Estimates, from a fitted model

For each compound: ML-estimated out-of-plane lattice constant [Å]; ML-estimated melting point [K]; ML-estimated volume per atom [Å³]
EuMn2Bi2 (P-3m1) | 7.59 1200 29.6
HoCo2GePt2 (I4/mmm) | 5.91 1600 15.61
ErSbTe (P4/nmm) | 8.37 1800 27.2
Cs₂STe₃O₁₂ (#173) | 12.63 970 16.38
PdCdSeO₆ (#163) | 6.58 1000 11.70
MgZnAs4Sn2 (I-42m) | 12.50 1100 26.1
Y₁.₉₄As₀.₀₆Ni₁.₉Mg (#127) | 4.506 1200 20.5
Ge₀.₈Si₀.₂O₂ (#154) | 7.94 1300 12.94